Every entry in this file is a machine-learned estimate of what the listed functional would return, not a calculated or measured result. Some random noise has been added.

The estimated r2SCAN+rVV10 value of the relaxed adhesion energy (work per area to split the interface, minimized over which surface keeps the impurity) for Ir(111)/Ta2C(0001) (anti-CdI2 structure) with C impurities at 3.4e14 cm⁻² between film and substrate (remark: this method has passed no lab check, and failed one on pairs that react) is 5.6 J/m².
As for P on In's site next to interstitial vanadium in InGaZnO4 (P2/m, an ordered alloy), the pair binding energy for neutral defects (positive means attraction) with estimated HSE06 comes out at 1.92 eV.
With exchange and correlation described by estimated HSE06, the binding energy (positive if they attract) (between neutral defects) for Cu on Ge's site next to F on Ge's site in zinc-blende SiGe (F-43m, an ordered alloy) is 1.5 eV.
The entry for a monovacancy with three Al and one As substituted in its first shell in diamond-cubic Ge (Fd-3m) records the estimated HSE06 full dissociation energy (cost of separating the cluster into a vacancy and individual dopants, all neutral) as 3.34 eV.
The estimated HSE06 complex binding energy for neutral pair from neutral constituents (energy cost of separating the pair) for a pair made of a substitutional Li atom and a substitutional Sn atom in Si is 1.5 eV.
The estimated r²SCAN segregation energy (dopant energy at the best interface site minus that inside the semiconductor) for substitutional Sn at the plane of contact between a-Sc0.9Al0.1O1.5 and Si(001) (remark: an idealized interface; a learned potential made the glass) is -0.20 eV.
For the segregation energy of Mg at a site normally held by Si at the Si(111) face beneath a layer of Lu (hcp) (remark: an idealized interface), estimated r²SCAN yields -3.1 eV.
With estimated HSE06, the pair binding energy (neutral defects, positive = bound) for the (Au_i + V_Zn) complex in InGaZnO4 (IGZO) (P2/m, no. 10, chemically ordered alloy) is 3.88 eV.
Question: For a film of Al(111) on MgB-terminated MgB2(10-14) (aluminium diboride structure) with H at an areal density of 2.9 nm^-2 at the interface (remark: this method has passed no lab check, and failed one on pairs that react), what is the relaxed adhesion energy (work per area to split the interface, minimized over which surface keeps the impurity) in estimated r2SCAN+rVV10? Answer: about 1.8 J/m².
Note that the estimated HSE06 binding energy (positive if they attract) (between neutral defects) for the Ti–Zn complex (Ti<sub>i</sub>–Zn<sub>i</sub>) in diamond cubic Si (Fd-3m) is about 1.1 eV.
